Estimated by a model fitted to DFT

compound; functional; remark; work of separation [J/m²]
Fm-3m TbAs(100) on Fm-3m Co(100); ML-r2SCAN+rVV10; -; 2.48
monoclinic Nb6C5(110) on cementite-type Cr3C(010); ML-r2SCAN+rVV10; -; 5.93
film of gold(001) on lithium carbonate (001); ML-r2SCAN+rVV10; this method failed a lab check: a work of adhesion's change between two substrates; 0.45
fluorite-type nickel disilicide (110) on orthorhombic antimony trisulfide (101); ML-r2SCAN+rVV10; this method failed a lab check: work of separation; 0.53